Estimates, from a fitted model

# ML-estimated bandgap [electron volts]; ML-estimated thermal conductivity [W/(m K)]; ML-estimated formation enthalpy [eV/atom]
Sr$_2$Os$_2$O$_7$: 0.22, 3.4, -2.01
N$_{1.8}$As$_{0.2}$O$_5$: 3.2, 2.5, -0.21
selenium monoxide: 3.1, 3.7, -0.55
Fe$_2$HgI$_2$Cl$_4$: 2.7, 0.75, -0.79
Yb$_{0.95}$Mn$_{0.05}$Cl$_2$: 2.9, 1.3, -2.55
CsAsS$_2$: 2.6, 1.0, -0.77
Ag$_2$Ga$_2$SnSe$_6$: 1.7, 0.62, -0.50
KSmSiSe$_4$: 2.6, 1.0, -1.43
Pb$_3$BrF$_5$: 4.7, 0.64, -2.14
Cs$_2$SnI$_{5.73}$Cl$_{0.27}$: 1.3, 0.39, -1.10
GeYTe$_3$: 0.9, 1.3, -0.85
C$_3$N: 2.8, 36, 0.19
In$_5$C$_3$N: 0.9, 6.7, 0.38
Pb$_{0.4}$Ca$_{0.3}$Sr$_{0.276}$Ba$_{0.024}$WO$_4$: 3.9, 1.6, -2.43
In$_{1.97}$Mg$_{0.03}$O$_3$: 3.4, 10, -1.92
KZrAgSe$_3$: 1.2, 0.69, -1.21